Rough figures, taken from calculations and perturbed at random

monoclinic ordered Hf0.5Zr0.5O2 (space group Pc, no. 7), complex formed by a silicon-for-hafnium substitution and an aluminum-for-hafnium substitution, long-range-ordered alloy by approximate HSE06 (remark: the host may rearrange around Al_Hf–Si_Hf(+1)) => binding energy Eb (energy released on pairing) for Al_Hf (q = 0) + Si_Hf (q = +1) -> (Al_Hf–Si_Hf) (q = +1) 0.36 eV
Si, complex formed by hydrogen at an interstitial site and a substitutional boron impurity by approximate HSE06 => binding energy Eb (energy released on pairing) for Fermi level at the valence band maximum 1.11 eV